Crystal  Theory  Remark  Ec(In0.1875Al0.8125As) - Ec(In0.4375Al0.5625As) [eV]
Al0.5625In0.4375As/Al0.8125In0.1875As heterojunction, (001) orientation, at the in-plane lattice constant of AlP0.875Sb0.125  ML-HSE06 + SOC  this method failed a lab check  -0.09